R-3m CaCN2(01-12) on P213 ZrOS(100) by ML-r2SCAN+rVV10 (remark: this method failed a lab check) => work of separation 1.41 J/m²
amorphous Te₀.₅₃As₀.₁₈Se₀.₁₅Si₀.₁₄ by ML-r2SCAN+D3 (remark: a learned potential made the glass) => formation energy 0.01 eV/atom